Surrogate-model predictions for possibly hypothetical materials (not first-principles results):

Calculations on Ni6InBi (space group #38) with ML-DFT-PBEsol yield a bulk modulus B_0 of 164 GPa.
With ML-DFT-HSE06, we obtain for CdScAuSe3 (space group #63) an estimated band gap of 1.49 eV.
With ML-r2SCAN+rVV10, we obtain for a film of tetragonal FePt(001) on orthorhombic Sr2In2O5(100) (remark: this method failed a lab check) a work of separation (WoS) of 2.97 J/m².
With ML-r2SCAN+rVV10 and HSE06, we obtain for K2Sc2SnS6 (space group C2/m) an ε(0) of 11.9.
Calculations on a Ta monovacancy in Ta2Ni3O8 (space group #55) with ML-r2SCAN with HSE06 band edges (remark: further charges may be stable) yield an acceptor ionization energy (0/-) of 1.30 eV.
With ML-DFT-r2SCAN, we obtain for Hf2TaRh5 (space group Pbam) a plasma frequency ω_p of 2.59 eV.
With ML-DFT-r2SCAN, we obtain for RbSmGaH7 (space group #14) a m_h* of 1.57 m₀.
Calculations on the Sc2NiZrO6(010) surface (space group #14) with ML-r2SCAN+U yield a surface formation energy of 1.36 J/m².
With ML-DFT-r2SCAN, we obtain for AlTiNS2 (space group Cm) a shear modulus of elasticity of 37.3 GPa.
Calculations on the Fe2Ru3Ga(20-21) surface (space group #164) with ML-DFT-r2SCAN yield a surface formation energy of 2.67 J/m².
Calculations on a rhombohedral RbErO2(0001)/cubic Ca3SnO(110) stack with ML-r2SCAN+rVV10 with HSE06 band edges (remark: 4f levels left out) yield a barrier height for holes going from the film to the substrate of -1.83 eV.
Calculations on a neutral Y vacancy in Y3Sc3TaIn4C3N (space group C2/m) (Y-rich) with ML-DFT-r2SCAN yield an E_f of 4.37 eV.
Calculations on Ca dissolved in Rh at 600 K with ML-DFT-r2SCAN yield a GB segregation free energy of -1.22 eV.
Calculations on a film of fcc Au(111) on trigonal TiTe2(0001) with ML-r2SCAN+rVV10 (remark: this method failed a lab check) yield a work of separation (WoS) of 0.85 J/m².
With ML-RPBE, we obtain for the (013) surface of C15H15N5O4 (space group P-1) an adsorption energy of atomic hydrogen at the GGA-RPBE level of 0.16 eV.
Calculations on the RbLiPbO3(110) surface (space group #63) with ML-r2SCAN+rVV10 yield an E_vac − E_VBM of 4.55 eV.
With ML-DFT-r2SCAN, we obtain for a neutral Al monovacancy in Y2AlS (space group #63) (Al-rich) an E_f of 2.02 eV.
With ML-DFT-r2SCAN, we obtain for AgCa2Te3 (space group #58) a heat of formation of -1.22 eV atom⁻¹.
With ML-r2SCAN with HSE06 band edges, we obtain for InGaAs2(001) with a Fe2CuGe2 overlayer (remark: this method failed a lab check) an electron barrier height of -0.04 eV.
With ML-r2SCAN+rVV10, we obtain for SrPb2F6 (space group #148) a bulk modulus B_0 of 41.7 GPa.
Calculations on a-Nb0.7Ho0.3O2.2 on a GaP substrate with ML-r2SCAN with hybrid band edges (remark: a learned potential made the glass; this method failed a lab check; 4f levels left out) yield a conduction band offset (barrier for electrons) of 0.35 eV.
Calculations on Ta18Sn10Te11S6 (space group #12) with ML-r2SCAN+rVV10 yield a heat of formation of -0.47 eV atom⁻¹.
Calculations on the Ho3TaSi2Ni12(110) surface (space group #65) with an ML model of the study of adsorption in HSE06+D4 (starting from r2SCAN+rVV10's structures) yield an energy change on sulfur adsorption using the HSE06 hybrid functional with Grimme's D4 dispersion of -3.32 eV.
With ML-DFT-r2SCAN, we obtain for Sc15PGe32 (space group #8) a heat of formation of -0.51 eV atom⁻¹.
Calculations on amorphous Al40Se38Y22 oxynitride with 20% N with ML-DFT-r2SCAN (remark: a learned potential made the glass) yield a ΔE_f of -2.41 eV atom⁻¹.
With ML-r2SCAN+rVV10 with HSE06 band edges, we obtain for an O dopant on an As site in Ba2Sr3As4 (space group #14) (remark: further charges may be stable) an acceptor ionization energy (0/-) of 0.91 eV.
Calculations on the Ru2AlGe(110) surface (space group #225) with an ML model of the study of adsorption in HSE06+D4 (starting from r2SCAN's structures) yield an energy change on hydrogen adsorption using the HSE06 hybrid functional with Grimme's D4 dispersion of -0.73 eV.
With ML-r2SCAN+D3, we obtain for Ge25As20Si10Se45 glass (remark: a learned potential made the glass) a ΔE_f of -0.13 eV atom⁻¹.
With ML-DFT-r2SCAN, we obtain for W4CuSi (space group Pmma) a shear modulus of elasticity of 142 GPa.
Calculations on Sc2As (space group #68) with ML-DFT-r2SCAN yield a heat of formation of -1.09 eV atom⁻¹.
With ML-r2SCAN+U, we obtain for CsNiO2 (space group I-42d) an estimated band gap of 1.60 eV.
With ML-HSE06 with spin–orbit coupling, we obtain for the interface of Zn0.875Cd0.125O with Ga0.375Al0.625N grown on GaN(0001) (remark: this method failed a lab check) a barrier height for electrons going from the first layer to the second layer of 1.44 eV.